Values estimated by a neural network for known or invented materials (not simulated directly):

double perovskite Ca₂LuSbO₆, lutetium-on-calcium antisite defect (LuCa), under the most favorable growth conditions for the defect
functional: ML-r²SCAN with HSE06 band edges
remark: further charges may be stable
formation energy with Fermi level in mid gap: 0.04 eV

silver (001)/barium oxide (001) stack
functional: ML-r²SCAN+rVV10 with HSE06 band edges
electron barrier: 1.80 eV

(42-1) Cs₂TlCuO₂ surface in C2/c, no. 15, from the bulk band edges
functional: ML-HSE06
ionization energy: 3.04 eV

YCrTiO5 in Pbam, Cr migration by the vacancy mechanism, charge: 2, path: the easiest
functional: ML-r²SCAN on a learned potential's paths
migration barrier: 2.84 eV